## In4Ge2SbTe9 [I4/mmm, no. 139]
ML-r²SCAN+rVV10 results
shear modulus: 20.1 GPa

## Hf9In2GeSe15O5 [Amm2]
ML-r²SCAN+rVV10 results
shear modulus: 23.0 GPa

## CsCuHgSnS4 [I-4]
ML-r2SCAN meta-GGA results
shear modulus: 15.0 GPa

## MgIr2Ga [C2/m]
ML-r2SCAN meta-GGA results
shear modulus: 93 GPa